Surrogate-model predictions for known or invented materials (not simulated directly)

We ran ML-r2SCAN+rVV10 on Si-Ti-Zr-O glass (cation ratio Si:Ti:Zr = 57:33:10) (remark: a learned potential made the glass) and found that its mass per unit volume is 2.91 g/cc.
We ran ML-r2SCAN+rVV10 on SiSrON glass (26.6 at.% Si, 16.3 at.% Sr, 31.9 at.% O and 25.1 at.% N) (remark: a learned potential made the glass) and found that its mass per unit volume is 3.56 g/cc.
When Se-As-Ge glass (12 at.% As and 6 at.% Ge, balance Se) is calculated with ML-r2SCAN+rVV10 (remark: a learned potential made the glass), the mass per unit volume is 4.25 g/cc.
We ran ML-r2SCAN+rVV10 on amorphous Si50Al43Ti7 oxide (remark: a learned potential made the glass) and found that its mass per unit volume is 2.64 g/cc.
We ran ML-r2SCAN on amorphous Fe62B22Sc8Ti8 (remark: a learned potential made the glass) and found that its mass per unit volume is 6.38 g/cc.
We ran ML-r2SCAN+rVV10 on tantalum aluminum hafnium oxide glass (Ta0.68Al0.17Hf0.15O2.255) (remark: a learned potential made the glass) and found that its mass per unit volume is 7.29 g/cc.
We ran ML-r2SCAN+rVV10 on amorphous Si55Na37P8 oxide (remark: a learned potential made the glass) and found that its mass per unit volume is 2.36 g/cc.
When amorphous W64As25Sn11 oxide is calculated with ML-r2SCAN+rVV10 (remark: a learned potential made the glass), the mass per unit volume is 5.23 g/cc.
When hafnium tungsten silicon oxide glass (Hf0.54W0.29Si0.17O2.29) is calculated with ML-r2SCAN+rVV10 (remark: a learned potential made the glass), the mass per unit volume is 6.69 g/cc.
When amorphous Zr23Mg77 is calculated with ML-r2SCAN (remark: a learned potential made the glass), the mass per unit volume is 2.87 g/cc.
We ran ML-r2SCAN+rVV10 on BAlON glass (37.5 at.% B, 5.1 at.% Al, 44.2 at.% O and 13.2 at.% N) (remark: a learned potential made the glass) and found that its mass per unit volume is 2.05 g/cc.
We ran ML-r2SCAN+rVV10 on Te-As-In glass (22 at.% As and 2 at.% In, balance Te) (remark: a learned potential made the glass) and found that its mass per unit volume is 5.57 g/cc.
When Lu-doped La2O3 glass (5 cation % Lu) is calculated with ML-r2SCAN+rVV10 (remark: a learned potential made the glass), the mass per unit volume is 6.31 g/cc.
We ran ML-r2SCAN+rVV10 on zinc tungsten germanium silicon oxide glass (Zn0.6W0.2Ge0.12Si0.08O1.6) (remark: a learned potential made the glass) and found that its mass per unit volume is 5.50 g/cc.
We ran ML-r2SCAN+rVV10 on amorphous Al58La42 oxide (remark: a learned potential made the glass) and found that its mass per unit volume is 4.71 g/cc.
We ran ML-r2SCAN+rVV10 on amorphous As31Si44Se25 (remark: a learned potential made the glass) and found that its mass per unit volume is 3.62 g/cc.